Surrogate-model predictions

With ML-HSE06, we obtain for a nearest-neighbor pair of an extra, interstitial copper atom and a Sc_Al substitution in zinc-blende AlAs in F-43m a binding energy for Sc_Al(0) + Cu_i(+1) → Sc_Al–Cu_i(+1) of 0.22 eV.